Estimates from a network trained on simulations for materials that may not exist (not calculations):

an ML model of a learned potential run on amorphous Ge31Ga13S42Te14 finished: density = 4.0 g/cm³
an ML model of a learned potential run on a-SiO2-Ta2O5 (molar ratio 75:25) finished: density = 4.1 g/cm³
an ML model of a learned potential run on a-As41Sb15Se19S25 (at.%) finished: density = 4.1 g/cm³
an ML model of a learned potential run on a-Y0.34Si0.33Al0.24La0.09O1.013N0.434 finished: density = 4.2 g/cm³
an ML model of a learned potential run on a-Ga8Ge20Si10Se62 (at.%) finished: density = 4.0 g/cm³
an ML model of a learned potential run on amorphous Si52Al28Sc15Sb5 oxynitride with 16% N finished: density = 2.9 g/cm³
an ML model of a learned potential run on a-(Al2O3)0.379(SiO2)0.621 finished: density = 2.5 g/cm³
an ML model of a learned potential run on a-Si0.38Ta0.27La0.23Al0.12O1.401N0.372 finished: density = 5.3 g/cm³
an ML model of a learned potential run on amorphous Ge43Y35Sc22 oxynitride with 30% N finished: density = 4.5 g/cm³
an ML model of a learned potential run on amorphous Mg65Sc19As16 oxide finished: density = 3.4 g/cm³
an ML model of a learned potential run on a-Al0.75Si0.25O0.813N0.542 finished: density = 2.9 g/cm³
an ML model of a learned potential run on a-Ge40Si15Sb14S31 (at.%) finished: density = 3.7 g/cm³
an ML model of a learned potential run on amorphous Ge30Sb4Te66 finished: density = 5.4 g/cm³
an ML model of a learned potential run on a-Si0.42Sc0.29Al0.22La0.07O1.443N0.178 finished: density = 3.3 g/cm³
an ML model of a learned potential run on amorphous As22Ga11S67 finished: density = 2.9 g/cm³
an ML model of a learned potential run on a-(SiO2)0.61(SrO)0.39 finished: density = 3.2 g/cm³